Surrogate-model predictions

w-AlN, silver–carbon defect pair (Ag_{Al}–C_{i}) by ML-predicted HSE06 -> binding energy (positive if they attract) (between neutral defects) 3.97 eV